Q: What does ML-r²SCAN+rVV10 with HSE06 band edges give for the tetragonal BaTiO3(110)/tetragonal TmOI(001) heterointerface (remark: 4f levels left out)?
A: The CBO (film relative to the substrate) is -0.99 eV.

Q: What does ML-r²SCAN+rVV10 with HSE06 band edges give for the rhombohedral RbHoO2(10-14)/orthorhombic ScAlN2(100) [wurtzite (11-20)] heterointerface (remark: 4f levels left out)?
A: The CBO (film relative to the substrate) is -0.83 eV.

Task: estimate the ML-r²SCAN+rVV10 with HSE06 band edges result for Fm-3m Mg2Si(110) on Pca21 HfO2(110), fit 2.
Answer: CBO (film relative to the substrate) -1.03 eV

Task: estimate the ML-r²SCAN+rVV10 with HSE06 band edges result for the trigonal CaI2(0001)/orthorhombic Si2N2O(100) heterointerface, coincidence cell 3.
Answer: CBO (film relative to the substrate) 0.43 eV